Estimates for ideal, clean interfaces

Compound  Theory  Remark  Ideal work of separation [J/m²]
Ca(001) in contact with C-terminated Ti3AlC(001)  ML-r²SCAN+rVV10  this method has passed no lab check, and failed one on pairs that react  1.6